Estimates for ideal, clean interfaces

ML-r²SCAN+rVV10 predicts that P63/mcm Ti5Si3(10-10) on I4/mmm Hf3Te2(001) has an ideal work of separation of 1.84 J/m^2. ML-r²SCAN+rVV10 predicts that Pm-3m NdHg(110) on P6/mmm LaGa2(0001) has an ideal work of separation of 2.09 J/m^2. ML-r²SCAN+rVV10 predicts that RbCl(100) [Fm-3m] on a KZnF3(100) [Pm-3m] substrate has an ideal work of separation of 0.41 J/m^2. ML-r²SCAN+rVV10 predicts that Fm-3m LuS(100) on I4/mmm Ba4Sb2O(001) (remark: this method failed a lab check: work of separation) has an ideal work of separation of 0.58 J/m^2. ML-r²SCAN+rVV10 gives Ibam V6Si5(110) on R3c LiTaO3(11-20) (remark: this method failed a lab check: work of separation) an ideal work of separation of 1.78 J/m^2. ML-r²SCAN+rVV10 gives LuMg(100) [Pm-3m] on a Ti4O5(101) [I4/m] substrate an ideal work of separation of 2.94 J/m^2. ML-r²SCAN+rVV10 gives P63/mmc Zn(10-10) on P42/mnm MoO2(100) an ideal work of separation of 1.09 J/m^2. ML-r²SCAN+rVV10 predicts that CaTi2O4(021) [Cmcm] on an IrGe(001) [Pnma] substrate has an ideal work of separation of 3.01 J/m^2. ML-r²SCAN+rVV10 predicts that TiC(100) [Fm-3m] on a Cu3TaS4(100) [P-43m] substrate (remark: this method failed a lab check: work of separation) has an ideal work of separation of 0.81 J/m^2. ML-r²SCAN+rVV10 gives Rh(100) [Fm-3m] on a Si(110) [Fd-3m] substrate (remark: this method failed a lab check: work of separation) an ideal work of separation of 5.38 J/m^2. ML-r²SCAN+rVV10 predicts that Ca2Nb2O7(110) [Fd-3m] on a BaTiF6(10-10) [R-3m] substrate has an ideal work of separation of 0.4 J/m^2. ML-r²SCAN+rVV10 gives B6O(10-11) [R-3m] on a Bi2TeO6(110) [Cmce] substrate an ideal work of separation of 2.95 J/m^2. ML-r²SCAN+rVV10 predicts that Sn2S3(001) [Pnma] on a GeSe(100) [Pnma] substrate has an ideal work of separation of 0.29 J/m^2. ML-r²SCAN+rVV10 gives Ce(001) on RuB2(210) (ruthenium diboride structure) (remark: this method has passed no lab check, and failed one on pairs that react) an ideal work of separation of 3.79 J/m^2. ML-r²SCAN+rVV10 predicts that ScSe(100) [Fm-3m] on a LaBi(100) [Fm-3m] substrate has an ideal work of separation of 0.5 J/m^2. ML-r²SCAN+rVV10 gives NbC(100) [Fm-3m] on a Ba2ZnBi2(010) [Ibam] substrate (remark: this method failed a lab check: work of separation) an ideal work of separation of 0.87 J/m^2. ML-r²SCAN+rVV10 gives LiTa3O8(110) [C2/c] on a BaSnO3(110) [Pm-3m] substrate an ideal work of separation of 1.12 J/m^2. ML-r²SCAN+rVV10 gives TiSi2(021) [Cmcm] on a TmTl(110) [Pm-3m] substrate an ideal work of separation of 2.26 J/m^2. ML-r²SCAN+rVV10 predicts that Ho(0001) [P6_3/mmc] on a TaMoN(001) [P4/nmm] substrate has an ideal work of separation of 2.59 J/m^2. ML-r²SCAN+rVV10 gives LaZn5(11-21) [P6/mmm] on a Nb3Si2(100) [P4/mbm] substrate an ideal work of separation of 3.34 J/m^2. ML-r²SCAN+rVV10 predicts that TaSb2(001) [C2/m] on a V8N(100) [P4_2/mnm] substrate has an ideal work of separation of 4.18 J/m^2. ML-r²SCAN+rVV10 predicts that PtSb(10-10) [P6_3/mmc] on a SnSe(010) [Cmcm] substrate (remark: this method failed a lab check: work of separation) has an ideal work of separation of 0.48 J/m^2. ML-r²SCAN+rVV10 predicts that Fe4N(111) [Pm-3m] on a NdHg(100) [Pm-3m] substrate has an ideal work of separation of 3.2 J/m^2. ML-r²SCAN+rVV10 gives Nb(110) [Im-3m] on a CoSn(10-10) [P6/mmm] substrate an ideal work of separation of 3.59 J/m^2. ML-r²SCAN+rVV10 predicts that Fm-3m La(110) on I4/mmm TiAl3(001) has an ideal work of separation of 2.33 J/m^2. ML-r²SCAN+rVV10 predicts that Ti2AlN(0001) [P6_3/mmc] on a Hf(0001) [P6_3/mmc] substrate has an ideal work of separation of 4.23 J/m^2. ML-r²SCAN+rVV10 gives I41/amd Mg2NF(101) on P63/mmc WS2(0001) an ideal work of separation of 0.41 J/m^2. ML-r²SCAN+rVV10 gives ThSe(100) [Fm-3m] on an YPd3(111) [Pm-3m] substrate an ideal work of separation of 2.08 J/m^2. ML-r²SCAN+rVV10 predicts that I4/mcm Co2B(101) on Fm-3m Ag(110) has an ideal work of separation of 2.44 J/m^2. ML-r²SCAN+rVV10 gives Cu2O(110) [Pn-3m] on a CdCN2(01-12) [R-3m] substrate an ideal work of separation of 1.03 J/m^2. ML-r²SCAN+rVV10 gives W5Si3(110) [I4/mcm] on a Dy(0001) [P6_3/mmc] substrate an ideal work of separation of 3.73 J/m^2. ML-r²SCAN+rVV10 gives PbTiO3(100) [P4mm] on a MgF2(101) [P4_2/mnm] substrate an ideal work of separation of 0.85 J/m^2.